Ti5Sn2C3 (titanium tin carbide) (space group R-3m, No. 166), (0001) surface plane by ML-r2SCAN => work function 4.72 eV
intermetallic TaNb5HgBi (space group I4/mmm, No. 139) by ML-r2SCAN => formation energy -0.01 eV per atom
Y4CTe2Se (space group P2/m, No. 10) by ML-r2SCAN => resistivity at 300 K 52 μΩ cm
amorphous Nb44W31La17Sb8 oxide by ML-r2SCAN+rVV10 (remark: a learned potential made the glass) => density 5.12 g/cm³